Machine-learning estimates, not calculations

* baddeleyite-type hafnium oxide, Re_Hf-Al_Hf pair: ML-estimated HSE06 (remark: shallow levels aren't counted) trap level Et − Ev (0/1-) 3.97 eV
* 2H-tungsten diselenide, Si_W-Ca_W pair: ML-estimated HSE06 binding energy (energy released on pairing) for EF at the CBM -1.11 eV
* cubic Y2O3 (Ia-3), Ga on Y's site next to interstitial Fe: ML-estimated HSE06 binding energy (energy released on pairing) for EF at the CBM 0.65 eV
* HfZrO4 (Pc), Be on Hf's site next to Y on Zr's site, an ordered alloy: ML-estimated HSE06 binding energy (energy released on pairing) for neutral pair from neutral constituents 1.49 eV